Values estimated by a neural network for known or invented materials (not calculations).

With ML-r2SCAN shifted to the HSE06 gap with spin–orbit coupling, we obtain for Li2BeCl4 in C2/c an ideal PCE at 0.5 μm absorber thickness (direct transitions only) of 0.0 %.
Calculations on YTi2BiO8 in No. 12 with ML-r2SCAN+U shifted to the HSE06 gap yield an ideal PCE at 0.5 μm absorber thickness (direct transitions only) of 2.8 %.
With ML-r2SCAN+U shifted to the HSE06 gap, we obtain for TiVO4 in No. 109 an ideal PCE at 0.5 μm absorber thickness (direct transitions only) of 10.8 %.
With ML-r2SCAN shifted to the HSE06 gap with spin–orbit coupling, we obtain for TaScSeO6 in No. 119 an ideal PCE at 0.5 μm absorber thickness (direct transitions only) of 0.1 %.